ML-r²SCAN with HSE06 band edges gives a Ti-site vacancy (V_Ti) in pyrochlore dysprosium dititanate (remark: further charges may be stable; 4f levels left out) a transition level ε(1+/0) measured from the VBM of 1.6 eV.
ML-r²SCAN with HSE06 band edges predicts that Si on the Ga site (Si_Ga) in GaScN2 in I-42d, no. 122 (remark: further charges may be stable) has a transition level ε(1+/0) measured from the VBM of 3.7 eV.
ML-HSE06 gives Cl on O's site in SrY2O4 in Cmcm (remark: further charges may be stable) a transition level ε(1+/0) measured from the VBM of 4.7 eV.
ML-HSE06 predicts that a H interstitial (H_i) in Zn4V2O9 in P21, no. 4 (remark: further charges may be stable) has a transition level ε(1+/0) measured from the VBM of 2.6 eV.
ML-HSE06 gives Tm on Mg's site in MgGa2SiN4 in I-42m (remark: further charges may be stable; 4f levels left out) a transition level ε(1+/0) measured from the VBM of 4.2 eV.
ML-DD-RSH-CAM gives F on the O site (F_O) in Sr(NO3)2 (strontium dinitrate) in Pa-3, no. 205 (remark: further charges may be stable) a transition level ε(1+/0) measured from the VBM of 3.8 eV.
ML-HSE06 predicts that Cl on the O site (Cl_O) in pucherite (bismuth vanadium tetraoxide) (remark: further charges may be stable) has a transition level ε(1+/0) measured from the VBM of 2.3 eV.
ML-HSE06 gives Gd on the Mn site (Gd_Mn) in MnZnTe2 in P3m1, no. 156 (remark: further charges may be stable; 4f levels left out) a transition level ε(1+/0) measured from the VBM of 2.0 eV.
ML-HSE06 predicts that a Co interstitial (Co_i) in In3AlN4 in Cm, no. 8 (remark: further charges may be stable) has a transition level ε(1+/0) measured from the VBM of 1.4 eV.
ML-r²SCAN with HSE06 band edges gives Zr on the Sc site (Zr_Sc) in ScNbO4 (scandium orthoniobate) in Pnc2, no. 30 (remark: further charges may be stable) a transition level ε(1+/0) measured from the VBM of 4.2 eV.
ML-HSE06 predicts that F on the Se site (F_Se) in PbSe (lead monoselenide) in Fm-3m, no. 225 (remark: further charges may be stable) has a transition level ε(1+/0) measured from the VBM of 0.7 eV.
ML-r²SCAN with HSE06 band edges predicts that Cl on the S site (Cl_S) in BaSc2S4 in Pnma, no. 62 (remark: further charges may be stable) has a transition level ε(1+/0) measured from the VBM of 2.3 eV.
ML-r²SCAN with HSE06 band edges predicts that Ti on the As site (Ti_As) in B6As (boron subarsenide) in R-3m, no. 166 (remark: further charges may be stable) has a transition level ε(1+/0) measured from the VBM of 0.6 eV.
ML-HSE06 predicts that a Pt-site vacancy (V_Pt) in PtN2Se2 in C2/m, no. 12 (remark: further charges may be stable) has a transition level ε(1+/0) measured from the VBM of 0.6 eV.
ML-HSE06 gives Fe on Mg's site in Mg2GeS4 in Pnma (remark: further charges may be stable) a transition level ε(1+/0) measured from the VBM of 0.9 eV.
ML-DD-RSH-CAM gives P on Ba's site in Ba10Na9Be2As3P8 in I4/mmm (remark: further charges may be stable) a transition level ε(1+/0) measured from the VBM of 0.7 eV.